Machine-learning estimates, not calculations

| Formula | Method | Remark | Work of separation [J/m²] |
|---|---|---|---|
| Ta$_2$C(01-11) on a V$_8$N(110) substrate | surrogate r2SCAN+rVV10 | - | 4.61 |
| Pr$_2$O$_2$Te(101) on a SrGd$_2$O$_4$(100) substrate | surrogate r2SCAN+rVV10 | - | 1.07 |
| I4/mmm Ca4As2O(001) on Pnma YCuS2(100) | surrogate r2SCAN+rVV10 | - | 0.46 |
| TaMoN(001) on a Zr$_5$Te$_4$(110) substrate | surrogate r2SCAN+rVV10 | - | 1.22 |
| Pm-3m ErMg(110) on Fd-3m Si(100) | surrogate r2SCAN+rVV10 | this method failed a lab check: work of separation | 2.68 |
| WSi$_2$(001) on a ZrTe$_3$(001) substrate | surrogate r2SCAN+rVV10 | - | 0.94 |
| CrO$_2$(110) on a Pt(100) substrate | surrogate r2SCAN+rVV10 | - | 1.98 |
| Fm-3m Ir(110) on P63/mcm Zr5Ge3(10-10) | surrogate r2SCAN+rVV10 | - | 5.47 |
| NbAs(001) on a Ta$_2$Ni(110) substrate | surrogate r2SCAN+rVV10 | - | 5.01 |
| Pm-3m Ti3AlC(111) on Pm-3m BaMoO3(111) | surrogate r2SCAN+rVV10 | - | 3.86 |
| Y$_2$Si$_2$O$_7$(010) on an AgI(110) substrate | surrogate r2SCAN+rVV10 | - | 0.77 |
| Bi(0001) on a SrBi$_2$Ta$_2$O$_9$(100) substrate | surrogate r2SCAN+rVV10 | this method failed a lab check: work of separation | 0.42 |
| CuPd(110) in contact with rock salt-type LiCl(110) | surrogate r2SCAN+rVV10 | this method failed a lab check: a work of adhesion's change between two substrates | 0.67 |
| NiSi$_2$(111) on a LiF(100) substrate | surrogate r2SCAN+rVV10 | this method failed a lab check: work of separation | 0.26 |
| Cr$_5$B$_3$(001) on a PtIn$_2$(111) substrate | surrogate r2SCAN+rVV10 | - | 3.07 |
| AcH$_2$(110) on a NaErS$_2$(10-14) substrate | surrogate r2SCAN+rVV10 | this method failed a lab check: work of separation | 0.99 |